Source of all values: a machine-learned model estimating the named method's output, not calculations or measurements. Some random noise has been added.

The ML-predicted r2SCAN segregation energy (dopant energy at the best interface site minus that inside the semiconductor) for one cobalt atom in an interstitial position at the boundary between Si(110) and a film of Mo3Ge (remark: an idealized interface) is -2.7 eV.
For one chlorine atom in an interstitial position at the interface that Ge(100) forms with ZrSi (remark: an idealized interface), ML-predicted r2SCAN gives the segregation energy (dopant energy at the best interface site minus that inside the semiconductor) as -3.0 eV.
Note that the ML-predicted r2SCAN bulk-to-interface transfer energy (dopant energy at the best interface site minus that in the semiconductor) for an interstitial nickel atom at the buried interface of Nb-covered Si(110) (remark: an idealized interface) is -2.44 eV.
The entry for gallium on the Si sublattice at the SiGe(110) face beneath a layer of Yb (fcc) (remark: an idealized interface) records the ML-predicted r2SCAN dopant segregation energy (best interface site relative to the semiconductor interior, negative if the interface is preferred) as about -1.0 eV.
